Estimated by a model fitted to DFT

ML-predicted r2SCAN+rVV10 predicts that cubic Au(100)/cubic ScRh3(100) has a work of interfacial separation of 3.51 J/m2.

ML-predicted r2SCAN+rVV10 gives orthorhombic CoB(110)/cubic Si(100) (remark: this method failed a lab check: work of separation) a work of interfacial separation of 3.69 J/m2.

ML-predicted r2SCAN+rVV10 gives cubic Au(111)/orthorhombic HfTe5(010) a work of interfacial separation of 0.68 J/m2.

ML-predicted r2SCAN+rVV10 gives P63/mmc Ti3Al(20-21) on P63/mmc Ti2InN(0001) a work of interfacial separation of 4.45 J/m2.

ML-predicted r2SCAN+rVV10 predicts that orthorhombic Rb2PtS2(011)/rhombohedral RbNdO2(0001) has a work of interfacial separation of 0.62 J/m2.

ML-predicted r2SCAN+rVV10 predicts that cubic Ge(110)/cubic Mg2Si(111) has a work of interfacial separation of 1.06 J/m2.

ML-predicted r2SCAN+rVV10 predicts that rhombohedral LiPb(01-12)/orthorhombic GeAsSe(001) (remark: this method failed a lab check: work of separation) has a work of interfacial separation of 0.42 J/m2.

ML-predicted r2SCAN+rVV10 gives monoclinic LaTaO4(100)/rhombohedral KLaO2(10-14) a work of interfacial separation of 1.11 J/m2.

ML-predicted r2SCAN+rVV10 gives C2/m CoGe(001) on Im-3m Li(100) a work of interfacial separation of 2.44 J/m2.

ML-predicted r2SCAN+rVV10 gives tetragonal Sn(110)/cubic ScF3(110) (remark: this method failed a lab check: work of separation) a work of interfacial separation of 0.3 J/m2.

ML-predicted r2SCAN+rVV10 predicts that hexagonal Hf(10-10)/hexagonal ThIr5(11-21) has a work of interfacial separation of 5.42 J/m2.

ML-predicted r2SCAN+rVV10 gives cubic Cs(110)/cubic CoAl(110) a work of interfacial separation of 0.89 J/m2.

ML-predicted r2SCAN+rVV10 gives I4/mcm Ni2B(110) on Cmcm InI(010) (remark: this method failed a lab check: work of separation) a work of interfacial separation of 1.7 J/m2.

ML-predicted r2SCAN+rVV10 predicts that cubic TaRuSb(110)/orthorhombic SnS(100) has a work of interfacial separation of 1.26 J/m2.

ML-predicted r2SCAN+rVV10 gives Ta(110) bonded to Al-terminated 211 MAX-type Nb2AlC(0001) (remark: this method has passed no lab check, and failed one on pairs that react) a work of separation (WoS) of 4.4 J/m2.

ML-predicted r2SCAN+rVV10 predicts that tetragonal RuO2(110)/cubic FeRh(100) has a work of interfacial separation of 4.23 J/m2.